Within ML-DD-RSH-CAM, a hydrogen interstitial defect (H_i) in MgCrO4 (magnesium chromate) (space group Cmcm, no. 63) (remark: further charges may be stable) is found to have a (+1/0) thermodynamic transition level above the valence band edge of 2.19 eV.
Within ML-r2SCAN+rVV10 with HSE06 band edges, interstitial Te in Tl3CuGeTe5I (space group P21) (remark: further charges may be stable) is found to have a (+1/0) thermodynamic transition level above the valence band edge of 0.41 eV.